zinc gallium vanadium nitride (Zn2GaVN4) (space group P-1, No. 2), N-on-Zn antisite (N_Zn) / ML-HSE06 (remark: further charges may be stable) / (0/-) charge transition level above the VBM: 1.8 eV
CdGeAs2 (space group I-42d), B on Ge's site / ML-r2SCAN+rVV10 with HSE06 band edges (remark: further charges may be stable) / (0/-) charge transition level above the VBM: 0.0 eV
CdNiTi2O7 (space group Cmcm), Ni vacancy / ML-r2SCAN with HSE06 band edges (remark: further charges may be stable) / (0/-) charge transition level above the VBM: 1.0 eV
WO(P2O7) (space group C2/m, No. 12), N dopant on an O site (N_O) / ML-r2SCAN+rVV10 with HSE06 band edges (remark: further charges may be stable) / (0/-) charge transition level above the VBM: 1.6 eV
cadmium zinc oxide (CdZnO2) (space group R-3m, No. 166), N dopant on an O site (N_O) / ML-HSE06 (remark: further charges may be stable) / (0/-) charge transition level above the VBM: 1.1 eV
Rb2ScSi4O10F (space group P2_1/m, No. 11), vacant Rb site (Va_Rb) / ML-r2SCAN with HSE06 band edges (remark: further charges may be stable) / (0/-) charge transition level above the VBM: 1.6 eV
ScNbN4 (space group P2/c), Nb on Sc's site / ML-r2SCAN with HSE06 band edges (remark: further charges may be stable) / (0/-) charge transition level above the VBM: 1.8 eV
Zn2AlSbSe2 (space group C222, No. 21), vacant Sb site (Va_Sb) / ML-DD-RSH-CAM (remark: further charges may be stable) / (0/-) charge transition level above the VBM: 1.3 eV
Ba3La2Cd3In2P8 (space group P-1, No. 2), vacant P site (Va_P) / ML-DD-RSH-CAM (remark: further charges may be stable) / (0/-) charge transition level above the VBM: 1.2 eV
In2SnO5 (space group Cmcm), B on Sn's site / ML-r2SCAN with HSE06 band edges (remark: further charges may be stable) / (0/-) charge transition level above the VBM: 1.6 eV
zincblende InN, Mg dopant on an In site (Mg_In) / ML-r2SCAN with HSE06 band edges (remark: further charges may be stable) / (0/-) charge transition level above the VBM: 0.1 eV
calcium zirconium vanadium oxide (CaZrV2O8) (space group I-4m2, No. 119), Co dopant on a Zr site (Co_Zr) / ML-r2SCAN with HSE06 band edges (remark: further charges may be stable) / (0/-) charge transition level above the VBM: 1.2 eV